Machine-learning estimates, not calculations

estimated HSE06 predicts that a complex of Ag replacing a C atom and substitutional Al on the Si sublattice in 3C-SiC has a binding energy of the neutral pair of 1.92 eV.